Output of a DFT surrogate for known or invented materials

Formula; Symmetry; Theory; Predicted E_gap [eV]
Sr8SiO5Br2; I4/mmm; ML-HSE06 hybrid DFT; 0.71
Ca2SrSnS4; Imma; ML-HSE06 hybrid DFT; 2.57
tetragonal Ca5Hf4Se13; I4/mmm, no. 139; ML-HSE06 hybrid DFT; 0.99
triclinic TlIn5GaO9F3; P1, no. 1; an ML model of an optimally tuned hybrid with spin-orbit coupling; 2.95
ZnMnS2; R-3m; ML-HSE06 hybrid DFT; 1.90
monoclinic LiIn5Te8; C2, no. 5; ML-HSE06 hybrid DFT; 1.37
monoclinic ordered Cs0.5Rb0.5Ga3GeSb2; Pm, no. 6; ML-evGW0; 0.59
orthorhombic KIn4C2As3; Amm2, no. 38; ML-HSE06 hybrid DFT; 0.03